Surrogate-model predictions

| Crystal | Theory | Work per unit area to separate the interface into two free surfaces [J m⁻²] |
|---|---|---|
| Pnma BaCu2S2(001) on Fddd RuGa2(001) | ML-predicted r2SCAN+rVV10 | 2.14 |